A fitted model's guesses for real and hypothetical materials (not first-principles results).

C₁₂H₁₆N₂ (space group P2₁/c) | ML-r2SCAN+rVV10 shifted to the HSE06 gap | estimated absorption onset energy minus bandgap 0.08 eV